Machine-learning estimates, not calculations

compound & symmetry & system & functional & result \\
\hline
AlN & P63mc & interstitial Sb atoms carrying total charge +1, wurtzite & ML-predicted r2SCAN & energy barrier for diffusion (excluding formation) 1.19 eV \\
cubic diamond (C) & - & C_i-N_i complex & surrogate HSE06 & charge-neutral pair binding energy 4.86 eV \\
diamond cubic Si & Fd-3m & Al on Si's site next to interstitial vanadium (V, which isn't a vacancy) & ML-estimated HSE & association energy (positive = bound) for Fermi level at the conduction band minimum 0.55 eV \\
InGaZnO4 & P2/m & Hf_Ga-V_Zn pair, an ordered alloy & ML-HSE06 & binding energy for all-neutral constituents 2.5 eV \\